These calculated values have been blurred a little, so none is exact

approximate HSE06 run on hexagonal La2O3, V_O-V_O complex finished: +2/+1 ionization level above the VBM = 4.05 eV
approximate HSE06 run on β-Si3N4 [P63/m], C at a N site beside C in place of one N atom finished: energy released by the reaction C_N(-1) + C_N(-1) → C_N–C_N(-2) = -1.11 eV
approximate r2SCAN run on monoclinic HfO2, S_O–V_O pair in the +2 charge state finished: migration barrier (within the (1 0 0) plane) = 2.73 eV
approximate HSE06 run on zinc-blende GaAs [F-43m], Be on Ga's site next to a vacancy of As (remark: the host may rearrange around Be_Ga–v_As(-2)) finished: 0/-2 ionization level above the VBM = 1 eV
approximate HSE06 run on wurtzite AlN, Zr_Al substitutional defect paired with S on the N sublattice at nearest-neighbour distance finished: (0/-1) level measured from the valence band maximum = 5.68 eV
approximate HSE06 run on wurtzite ZnO, Ag on Zn's site next to N on O's site finished: binding energy (positive if they attract) (between neutral defects) = 1.04 eV
approximate r2SCAN run on ZrSiO4 [I41/amd], Pt migration by the interstitial mechanism, zircon-type, charge 0 finished: migration energy (along [0 0 1]) = 0.94 eV
approximate HSE06 run on diamond cubic Si, Se on Si's site next to Se on Si's site finished: energy released by the reaction Se_Si(0) + Se_Si(+1) → Se_Si–Se_Si(+1) = 2.2 eV